ML estimates for possibly hypothetical materials:

ML-DFT-r2SCAN run on CuV9Ta2 [P4/mmm, no. 123] finished: Poisson ratio (ν) = 0.361
ML-DFT-r2SCAN run on Ta4C3Ni [R-3m, no. 166] finished: Poisson ratio (ν) = 0.282